(10-10) LiSn<sub>4</sub> surface (P-6m2, No. 187) | ML-r2SCAN | surface energy 0.38 J/m²